Estimated by a model fitted to DFT

Calculations on Pca2<sub>1</sub> HfO<sub>2</sub>(100) with a Fm-3m NbN(100) overlayer with surrogate r²SCAN+rVV10 (remark: this method failed a lab check: work of separation) yield a W<sub>sep</sub> of 2.1 J m⁻².
Calculations on P6<sub>3</sub>/mmc Li<sub>3</sub>P(10-10) with a Fm-3m Ag(110) overlayer with surrogate r²SCAN+rVV10 (remark: this method failed a lab check: work of separation) yield a W<sub>sep</sub> of 1 J m⁻².